Compound; Space group; Theory; 13 component of the elastic stiffness tensor in Voigt notation [GPa]
AgNiZn2Te4; I-4, No. 82; ML-r²SCAN+rVV10; 50
AgTi3Te6; R-3; ML-DFT-r2SCAN; 22